junction between In0.0625Al0.9375As0.25P0.75 and AlAsSb (25% Sb), (001) orientation, at the in-plane lattice constant of InP
functional: ML-HSE06 with spin–orbit coupling
remark: this method failed a lab check
valence band lineup (In0.0625Al0.9375As0.25P0.75 measured from AlAs0.75Sb0.25): -0.37 eV

junction between InAlN (12.5% In) and GaN, (0001) orientation, at the in-plane lattice constant of ZnO
functional: ML-HSE06 with spin–orbit coupling
remark: this method failed a lab check
valence band lineup (In0.125Al0.875N measured from GaN): -0.43 eV

Y4Mg3O9 (Pnma)
functional: ML-r²SCAN
me*: 0.61 m₀

Al3H4F5 (C2/c), at 300 K
functional: ML-r²SCAN
isotope-pure lattice thermal conductivity (LTC): 13.4 W m-1 K-1

CaSn (Pm-3m), Ca and Sn on each other's sites, charge: 0
functional: ML-r²SCAN
antisite pair formation energy (nearby sites): 1.99 eV

Pb3O2(OH)Br (Cmmm)
functional: ML-HSE06
estimated Eg: 2.91 eV

amorphous Sc0.43Al0.32Si0.25O1.625
functional: ML-HSE06
remark: a learned potential made the glass
estimated bandgap with tail states: 5.44 eV

YCrTe3 (Pnma)
functional: ML-r²SCAN
B0: 54 GPa

Cd(10-10)/1L GeSe junction
functional: ML-r2SCAN+rVV10
unrelaxed separation energy per unit area: 0.55 J/m²

amorphous Sr0.56Si0.44O1.44
functional: ML-r²SCAN
remark: a learned potential made the glass
per-atom formation energy: -3.17 eV atom⁻¹

amorphous Ti74La26 oxide
functional: ML-r²SCAN
remark: a learned potential made the glass
ε(0): 28.8

K3Rb3MnS4 (R-3m)
functional: ML-r2SCAN+rVV10
estimated Eg: 2.00 eV